Rough figures, taken from calculations and perturbed at random

{"compound": "4H-SiC", "system": "complex of one Cl atom in place of a host C atom and a single Si vacancy at nearest-neighbour separation", "method": "approximate HSE06", "ε(0/-1) measured down from the conduction band edge [eV]": 0.97}
{"compound": "InGaZnO4", "space_group": "P2/m", "system": "F substituting for O adjacent to Sn substituting for In, an ordered alloy", "method": "approximate HSE06", "remark": "at or just beyond a band edge in HSE06", "ε(+2/0) measured down from the conduction band edge [eV]": 0.09}